aluminum antimonide/In0.75Al0.25As0.9375Sb0.0625 heterostructure on InAs(001)
functional: ML-HSE06 + spin-orbit coupling
remark: this method failed a lab check
valence band offset ΔE_v (positive if lower in In0.75Al0.25As0.9375Sb0.0625): 0.2 eV